Values estimated by a neural network for known or invented materials (not first-principles results)

With ML-r2SCAN+rVV10, we obtain for rock salt-structured sodium fluoride (110) covered by copper (001) (remark: this method failed a lab check) a W<sub>sep</sub> of 0.6 J m⁻².
With ML-r2SCAN meta-GGA, we obtain for Al4 Co1 Fe2 Rh1 (space group R-3m, No. 166) an estimated bandgap energy of 0.0 eV.
With ML-r2SCAN with HSE06 band edges, we obtain for 3C-SiC (100) contacted by YAu (remark: this method failed a lab check) an n-SBH of 0.4 eV.
Calculations on melt-quenched amorphous 81HfO<sub>2</sub>–16.7Al<sub>2</sub>O<sub>3</sub>–2.4Ta<sub>2</sub>O<sub>5</sub> (mol%) with ML-r2SCAN+rVV10 (remark: a learned potential made the glass) yield a Young modulus of 152 GPa.
With an ML model of a dielectric-dependent hybrid + spin-orbit coupling, we obtain for the interface of KNb<sub>0.75</sub>Sb<sub>0.25</sub>O<sub>3</sub> with lead metastannate, strained to KNb<sub>0.5</sub>Sb<sub>0.5</sub>O<sub>3</sub> (001) (remark: this method failed a lab check) a VBO (KNb<sub>0.75</sub>Sb<sub>0.25</sub>O<sub>3</sub> relative to PbSnO<sub>3</sub>) of -0.6 eV.
With ML-r2SCAN meta-GGA, we obtain for Mg3BiB2SbO10 (space group R3) an estimated bandgap energy of 3.9 eV.
With ML-r2SCAN meta-GGA, we obtain for Cd4 La2 Ni3 Pt9 Sr6 (space group P-3m1, No. 164) a heat of formation of -0.7 eV/atom.
Calculations on a vacant oxygen site (VO) in Cl1 La3 O8 Si2 (space group C2/c, No. 15) (defect formation energy minimized over growth conditions) with ML-r2SCAN with HSE06 band edges (remark: further charges may be stable) yield an E<sub>form</sub> (E<sub>F</sub> at midgap) of 0.3 eV.
With ML-r2SCAN meta-GGA, we obtain for a (20-21)-oriented surface of Ca1 Ni3 Rh2 (space group P6/mmm, No. 191) a surface energy σ of 1.8 J m⁻².
Calculations on B3 Cr1 O9 Ra3 (space group R-3, No. 148) with ML-r2SCAN+U yield a heat of formation of -2.9 eV/atom.
Calculations on silicon (100) contacted by YNi<sub>3</sub> with ML-r2SCAN meta-GGA yield an interfacial energy γ of -0.5 J m⁻².
With ML-r2SCAN meta-GGA, we obtain for melt-quenched amorphous 59La<sub>2</sub>O<sub>3</sub>–41Y<sub>2</sub>O<sub>3</sub> (mol%) (remark: a learned potential made the glass) an ε<sub>s</sub> of 23.
Calculations on a silicon antisite on the sodium site (SiNa) in Cd1 Na2 O4 Si1 (space group Pc, No. 7) with ML-r2SCAN with HSE06 band edges (remark: further charges may be stable) yield a donor level (0/+) above E<sub>v</sub> of 3.9 eV.
Calculations on bilayer Na2Pt(SH)6 with ML-r2SCAN+rVV10 (remark: this method failed a lab check) yield a work of separation W<sub>sep</sub> of 0.31 J m⁻².
Calculations on Au1 Ca1 Ga6 (space group P4/mmm, No. 123) with ML-r2SCAN meta-GGA yield a shear modulus G of 21 GPa.
Calculations on an amorphous SiO<sub>2</sub>/HfO<sub>2</sub> gate stack with 50% Nd–50% Sr oxide dipole layer with ML-r2SCAN meta-GGA (remark: a learned potential made the glass; this method failed a lab check; the HfO2 is largely crystalline) yield a gate threshold voltage shift of -0.93 V.
With ML-r2SCAN meta-GGA, we obtain for Co7 Ni2 Ti3 (space group R-3m, No. 166) a heat of formation of -0.2 eV/atom.
Calculations on AlVO<sub>4</sub> (aluminum vanadate) (space group C2/m, No. 12) with ML-r2SCAN+U yield a m<sub>h</sub>* of 4 m_0.
With ML-r2SCAN meta-GGA, we obtain for Ba1 Ge2 La1 (space group Pmmn, No. 59) a room-temperature resistivity of 101 micro-ohm cm.
With an ML model of a dielectric-dependent hybrid + spin-orbit coupling, we obtain for the interface of β-Al<sub>0.5</sub>In<sub>0.5</sub>GaO<sub>3</sub> with β-AlGaO<sub>3</sub>, strained to β-Al<sub>0.75</sub>In<sub>0.5</sub>Ga<sub>0.75</sub>O<sub>3</sub> (−201) (remark: this method failed a lab check) a CBO (β-AlGaO<sub>3</sub> relative to β-Al<sub>0.5</sub>In<sub>0.5</sub>GaO<sub>3</sub>) of 0.5 eV.
With ML-r2SCAN meta-GGA, we obtain for Ca2 Cu2 Lu2 S3 Se3 (space group Cmcm, No. 63) a m<sub>h</sub>* of 0.9 m_0.
With ML-DD-RSH-CAM, we obtain for Al on S's site in Ag2GaAlS4 (space group I-4) (remark: further charges may be stable) a donor level (0/+) above E<sub>v</sub> of 1.9 eV.
With ML-r2SCAN+rVV10, we obtain for melt-quenched amorphous 68.1Y<sub>2</sub>O<sub>3</sub>–31.9SiO<sub>2</sub> (mol%) (remark: a learned potential made the glass) a dens. of 4.8 g cm⁻³.
With ML-r2SCAN meta-GGA, we obtain for a (212)-oriented surface of C<sub>12</sub>H<sub>17</sub>NO<sub>2</sub>S<sub>4</sub> (space group P-1, No. 2) (from the bulk band edges) a valence band maximum below the vacuum level of 5.1 eV.
With ML-r2SCAN meta-GGA, we obtain for Ag8Zn16Al7BO32 (space group I-42m) an effective mass of electrons of 0.3 m_0.
Calculations on a fluorine-on-chlorine substitution (FCl) in Br3 Cd2 Cl7 Tl6 (space group Cm, No. 8) with an ML model of the study of a defect (r2SCAN+rVV10, against HSE06's band edges, with one trapped carrier's self-interaction removed) (remark: further charges may be stable) yield a defect formation energy at mid-gap under the most favorable growth conditions of 0.4 eV.
With ML-r2SCAN meta-GGA, we obtain for Hf7 N2 O11 (space group P1, No. 1) a high-frequency dielectric constant ε<sub>∞</sub> of 5.1.
With ML-r2SCAN+U, we obtain for a (110)-oriented surface of Ge1 Mn1 O5 Ti1 (space group P-1, No. 2) a valence band maximum below the vacuum level of 6.4 eV.
Calculations on Ba1 Rb1 Sb1 (space group P4/nmm, No. 129) with ML-r2SCAN meta-GGA yield a high-frequency dielectric constant ε<sub>∞</sub> (r2SCAN) of 5.8.
Calculations on the (101) surface of Sc4W12N21 (space group Cm) with ML-DFT (PBEsol) yield a surface energy σ of 2.3 J m⁻².
Calculations on the (112) surface of Ba4BiPO (space group I4mm) (from the bulk band edges) with ML-r2SCAN meta-GGA yield a valence band maximum below the vacuum level of 2.2 eV.
With ML-HSE06 hybrid DFT, we obtain for Cu1 Mn1 Ni1 Se4 (space group Imma, No. 74) an estimated bandgap energy of 0.0 eV.